tetragonal Ba₂Nb₅O₉(001) deposited on hexagonal BeO(101̄0), fit 3 by ML-r²SCAN+rVV10 (remark: this method failed a lab check) -> work of separation W_sep 1.04 J/m^2
hexagonal V₂AlC(0001) deposited on GaZr₄N₃(0001) [P6₃/mmc] by ML-r²SCAN+rVV10 (remark: this method failed a lab check) -> work of separation W_sep 4.97 J/m^2
cubic BaF₂(111) deposited on cubic PbF₂(110) by ML-r²SCAN+rVV10 (remark: this method failed a lab check) -> work of separation W_sep 0.57 J/m^2
tetragonal CdAs₂(100) deposited on B1 CdO(100), fit 2 by ML-r²SCAN+rVV10 (remark: this method failed a lab check) -> work of separation W_sep 0.73 J/m^2
P63/mmc Ti2AlC(0001) on R-3m Bi4Se3(0001) by ML-r²SCAN+rVV10 (remark: this method failed a lab check) -> work of separation W_sep 3.09 J/m^2
R-3m PdCoO2(01-12) on R-3m Bi(01-12) by ML-r²SCAN+rVV10 (remark: this method failed a lab check) -> work of separation W_sep 1.02 J/m^2
F-43m GaN(110) on I4/mmm Li2CN2(213) by ML-r²SCAN+rVV10 (remark: this method failed a lab check) -> work of separation W_sep 1.01 J/m^2
Pm-3m TbMg(110) on F-43m GaP(110) by ML-r²SCAN+rVV10 (remark: this method failed a lab check) -> work of separation W_sep 2.43 J/m^2
trigonal ZrS₂(0001) deposited on hexagonal Li₃P(0001) by ML-r²SCAN+rVV10 (remark: this method failed a lab check) -> work of separation W_sep 0.63 J/m^2
monoclinic Cu₆Sn₅(001) deposited on layered perovskite Ca₃Ti₂O₇(100) by ML-r²SCAN+rVV10 (remark: this method failed a lab check) -> work of separation W_sep 0.94 J/m^2
cubic LiCl(100) deposited on hexagonal C(0001) by ML-r²SCAN+rVV10 (remark: this method failed a lab check) -> work of separation W_sep 0.29 J/m^2
P-4m2 InGaAs2(100) [zincblende (110)] on P-3m1 Sm2O2S(01-11) by ML-r²SCAN+rVV10 (remark: this method failed a lab check) -> work of separation W_sep 0.62 J/m^2